Output of a DFT surrogate for materials that may not exist (not calculations)

When Y2RuGa2 [Immm] is calculated with ML-DFT (r2SCAN), the permittivity at 633 nm (ε2) is 16.6. When Sc9Sn3C2 [P-3m1] is calculated with ML-DFT (r2SCAN), the permittivity at 633 nm (ε2) is 14.0.